ML estimates for materials that may not exist

| Compound | Symmetry | Method | Estimated electronic band gap [eV] |
|---|---|---|---|
| TlSb | F-43m | ML-DFT (r2SCAN) | 0.00 |